Estimates, from a fitted model

# ML-estimated melting point [K]; ML-estimated formation enthalpy [eV/atom]; ML-estimated Young's modulus [GPa]; ML-estimated θ_D [kelvins]
CsDy2NiBr9: 991, -1.80, 21.1, 130
Ho5Sc3Ge2Sb4: 2040, -1.10, 114, 270
Y3Au: 1426, -0.50, 49.9, 180
S8PbPt8Se2: 1260, -0.41, 78, 200
Sr(BrO3)2: 776, -0.82, 41.7, 260
Ca2Se3Cl16O7: 338, -0.90, 13.9, 170
Ce2In17 (R-3m, rhombohedral): 790, -0.27, 49.3, 160
Sm2TiO5: 2346, -3.69, 177, 440
Sr2AuCl7: 736, -1.78, 26.5, 180
ErOs2: 2689, -0.31, 220, 270
IBi3O8: 1106, -0.94, 96, 260
Eu3SnO: 1681, -1.80, 85, 240
Tm3Al5O12: 2244, -3.68, 278, 640
Mg2C: 1838, -0.06, 196, 800
Sm2S2O7: 1360, -2.67, 97, 390
Cr2PbO4: 1845, -2.00, 129, 350
La3Sb5: 1607, -1.08, 77, 220
Fe2Cu: 1344, 0.09, 153, 380
BeIn2O4: 2098, -2.22, 196, 490
WTe3: 1084, -0.04, 43.6, 140
TmMg2: 1163, -0.10, 64, 270
Ga3KMnO13Y3: 1624, -2.71, 130, 450
KSb2O4Cl: 1005, -1.65, 48.6, 250
Rb2LaBr5: 914, -2.20, 21.0, 150